Estimates for ideal, clean interfaces

compound	functional	remark	result
Fd-3m Ge(100) on R-3m CuInO2(01-12)	ML-predicted r²SCAN+rVV10	-	separation work 1.15 J m-2
anti-anatase-structured Mo₂N(100) covered by CoAl(110)	ML-predicted r²SCAN+rVV10	this method has passed no lab check, and failed one on pairs that react	ideal work of separation (W_sep) 3.49 J m-2
MoO₂(101) (P4₂/mnm)/DyH₂(111) (Fm3̄m) stack	ML-predicted r²SCAN+rVV10	-	separation work 2.61 J m-2
P-4m2 CdZnTe2(100) [zincblende (110)] on Pnma BaBr2(100)	ML-predicted r²SCAN+rVV10	-	separation work 0.32 J m-2
R-3m RbHoSe2(10-11) on I4/mmm La2O2Te(102)	ML-predicted r²SCAN+rVV10	-	separation work 0.7 J m-2
OsAl₂(001) (I4/mmm)/TaON(111̄) (P2₁/c) stack	ML-predicted r²SCAN+rVV10	-	separation work 2.24 J m-2
VN(100) (Fm3̄m)/Co₂B(101) (I4/mcm) stack	ML-predicted r²SCAN+rVV10	-	separation work 2.69 J m-2
WC(101̄1) (P6̄m2)/TeO₂(100) (P4₁2₁2) stack	ML-predicted r²SCAN+rVV10	this method failed a lab check: work of separation	separation work 3.21 J m-2
Fm-3m LaTe(100) on P6/mmm HfB2(0001)	ML-predicted r²SCAN+rVV10	-	separation work 2.64 J m-2
LaCuO₂(011̄2) (R3̄m)/CsS(011) (Immm) stack	ML-predicted r²SCAN+rVV10	-	separation work 0.56 J m-2
Fd-3m LaMg2(111) on Pmmn Cu3Al(100)	ML-predicted r²SCAN+rVV10	-	separation work 2.4 J m-2
I-4 Ni3P(100) on F-43m AlSb(110)	ML-predicted r²SCAN+rVV10	this method failed a lab check: work of separation	separation work 1.91 J m-2